Learned estimates of DFT results for materials that may not exist (not simulated directly):

Formula & Symmetry & Theory & Result \\
\hline
Nb2MoIr & P4/mmm & ML-DFT (r2SCAN) & permittivity at 633 nm (ε1) 0 \\
Y11Ga7Si3Ge & C2 & ML-DFT (r2SCAN) & vibrational free energy (100 K) 23 meV/atom \\